# A fitted model's guesses for possibly hypothetical materials (not simulated directly)

Q: What does ML-r²SCAN+D4 give for FeSbO4(OH)2 (P1)?
A: The ΔEf is -1.28 eV atom⁻¹.

Q: What does ML-r²SCAN give for the Y-Rh-Ir compound YRh2Ir3 (P6/mmm, no. 191)?
A: The ΔEf is -0.40 eV atom⁻¹.